Learned estimates of DFT results for known or invented materials (not simulated directly):

amorphous SiAlON (21 at.% Si, 19.4 at.% Al, 36.3 at.% O and 23.2 at.% N) by ML-hybrid DFT (HSE06) (remark: a learned potential made the glass) => predicted gap with tail states 4.4 eV